Neural-network predictions for known or invented materials:

According to ML-r2SCAN meta-GGA, V<sub>3</sub>La<sub>3</sub>Ge<sub>2</sub>S<sub>8</sub>O<sub>2</sub> (#31) has a formation energy from the elements of -1.85 eV/atom.